Estimates, from a fitted model

Columns: ML-estimated fundamental gap [electron volts]; ML-estimated volume per atom [Å³ per atom]
Pb1.8Ca0.2Ga2SiS6 is 2.4 23.3
AgSmTi2S6 is 0.67 19.80
BaAg2Ge0.85Si0.15S4 is 2.1 23.3
BaPtI4O12 is 2.3 16.18
Sr0.999Eu0.001MgC2O6 is 6.7 11.31
Na3Cd3Si10Ga3O29 is 5.4 12.55
Ni2MnSO2 is 1.8 11.88
Mo0.89Nb0.11S2 is 1.6 17.71
RhFeO3 is 1.3 10.18
Dy2KNa3Te5 is 1.8 33.0
RbSbS2O8 is 4.6 15.10
In2Cd2BaTe6 is 1.4 34.5
Cd0.99Mg0.01Al2S4 is 3.9 22.5
CsDy9(Cd2S9)2 is 2.4 25.4
CdRb2Ge2Se6 (Cc, no. 9) is 2.2 30.3
TlTe0.25S0.75Rh is 0.47 21.0
B0.81Ga0.1As0.9P0.19 is 1.5 14.79
LiBiSe0.9S0.1O is 1.1 18.02
Cl6LiRb2Sc is 5.8 26.1
Li0.43Ag0.57AlSe2 is 2.9 23.5
Al0.85Fe0.15VTe2O8 is 2.4 13.10
ZrPS4Cl is 2.4 24.9
MnGe2Pb2S6 is 1.9 23.4
NdSi3N5 is 4.2 11.68
TiCl0.99Li0.01O is 2.0 17.03
NaRh0.03Yb0.97S2 is 2.5 21.7
Co0.8Mn0.2AsO is 0.77 13.47
Y0.88Bi0.12VO4 is 3.4 13.52
W0.9V0.1Se2 is 1.3 20.2
Ge0.08Ba0.92S is 3.2 31.4
Gd2Se0.94S0.06O2 is 3.6 17.89
CuSc3KS6 is 1.6 20.8